Formula  Symmetry  Theory  Remark  Result
Sr3CuAl  Pmmn  ML-DFT-r2SCAN  -  ε2^inter(2 eV) 9
amorphous La57Y32Ba11 oxide  -  ML-r²SCAN+rVV10  a learned potential made the glass  average bond length d_avg 2.43 Å
Bi4S3O3  R3m, No. 160  ML-r²SCAN+rVV10 and r²SCAN  -  maximum effective transverse piezoelectric coefficient e31,f 1.6 C/m2
PrC6N9  Cmcm, No. 63  ML-r²SCAN shifted to the HSE06 gap  -  ideal solar cell efficiency for a 0.5 μm thick absorber with direct absorption only 0 %